* Zr2Mn12P7 in P-6: ML-r2SCAN+D4 formation energy per atom -0.71 eV/atom